ML-GW (G0W0@r2SCAN) predicts that As1 Ba2 In1 Te5 in Cmc21 has an estimated direct gap Eg,dir with spin-orbit coupling included of 1.56 eV.
ML-r2SCAN+rVV10 predicts that Br6 Cs3 Na2 Rb1 in C2/m has an estimated direct gap Eg,dir with spin-orbit coupling included of 4.57 eV.
ML-r2SCAN+rVV10 gives Cl6 Sc1 Yb1 in C2 an estimated direct gap Eg,dir with spin-orbit coupling included of 0.81 eV.
ML-r2SCAN+rVV10 predicts that Mg4P2IBr in I-4 has an estimated direct gap Eg,dir with spin-orbit coupling included of 2.70 eV.
ML-r2SCAN+rVV10 predicts that C14H20O6 in P-1 has an estimated direct gap Eg,dir with spin-orbit coupling included of 3.91 eV.
ML-hybrid DFT (HSE06) predicts that PbS2 in C2/m has an estimated direct gap Eg,dir with spin-orbit coupling included of 1.30 eV.
ML-r2SCAN+rVV10 predicts that Al2 Ba4 Ca3 Se10 in P212121 has an estimated direct gap Eg,dir with spin-orbit coupling included of 2.68 eV.
ML-DFT (r2SCAN) gives β-tin(II) tetraborate an estimated direct gap Eg,dir with spin-orbit coupling included of 4.37 eV.
ML-r2SCAN+rVV10 predicts that Ba1 Se6 Te3 in Cmc21 has an estimated direct gap Eg,dir with spin-orbit coupling included of 0.57 eV.
ML-hybrid DFT (HSE06) predicts that Al4 F16 K1 Tl3 in Cmcm has an estimated direct gap Eg,dir with spin-orbit coupling included of 5.92 eV.
ML-DFT (r2SCAN) gives Gd1 Li1 Ni1 Sn1 in F-43m an estimated direct gap Eg,dir with spin-orbit coupling included of 0.83 eV.
ML-r2SCAN+rVV10 gives Ca7Bi4O in C2/m an estimated direct gap Eg,dir with spin-orbit coupling included of 0.68 eV.
ML-hybrid DFT (HSE06) predicts that Bi3 H18 In2 Lu1 in P-1 has an estimated direct gap Eg,dir with spin-orbit coupling included of 3.51 eV.
ML-GW (G0W0@r2SCAN) predicts that SrTeO4 (strontium tellurate) in Pbcn has an estimated direct gap Eg,dir with spin-orbit coupling included of 5.37 eV.
ML-hybrid DFT (HSE06) gives Nb2 S6 Sr1 in C2/m an estimated direct gap Eg,dir with spin-orbit coupling included of 1.76 eV.
ML-hybrid DFT (HSE06) gives Cs1 F7 Hf1 Sr1 in Cmcm an estimated direct gap Eg,dir with spin-orbit coupling included of 8.85 eV.